Estimates, from a fitted model

# ML-estimated band gap energy [electronvolts]; ML-estimated volume per atom [Å^3]; ML-estimated shear modulus [GPa]; ML-estimated bulk modulus [GPa]; ML-estimated formation energy [eV/atom]
Ga2GeS6Ag2 2.7 21.5 20.6 45.5 -0.62
PbRb4O4 2.3 23.1 11.6 31.4 -1.4
Ba2.55Sr0.45GeSb2Se8 1.2 30.2 16.1 30.6 -1.2
In0.995Se0.995B0.0097N0.0003 1.3 28.6 14.9 31.4 -0.59
HgCd0.8Zn0.2Te2 (I-42d) 0.52 33.0 15.3 40.9 -0.33
CdSe0.97S0.03 1.7 27.9 15.7 53 -0.73
Ba3Zr2Te7 0.28 35.3 19.9 40.8 -1.5
Cd4K2Te4S 2.0 32.8 10.3 24.4 -0.76